Predictions of a model fitted to DFT (not first-principles results):

| Compound | Symmetry | Method | Result |
|---|---|---|---|
| Zr4NbAu3 | P4/mmm | ML-r²SCAN | Poisson's ratio 0.401 |
| V3AcRuIrO9 | P63mc | ML-r²SCAN | estimated volume deformation potential of the minimum direct band gap 0.35 eV |
| Cr2CoZn | Amm2 | ML-r²SCAN | lowest principal unscreened plasma frequency 2.14 eV |
| CaLa4Se5 | I4/m | ML-r2SCAN+rVV10 | D_calc 5.95 g cm⁻³ |
| AgIn2Se3F | P21/m | ML-r²SCAN | C13 31 GPa |
| Mg2OTe | I-42d | ML-r²SCAN | average volume per atom 20.6 Å^3/atom |
| GdY6Zn6 | Immm | ML-r²SCAN | spin polarization at E_F 6 % |
| AgZr7Ga2 | I4/mmm | ML-r²SCAN | ρλ 18.6 ×10⁻¹⁶ Ω m² |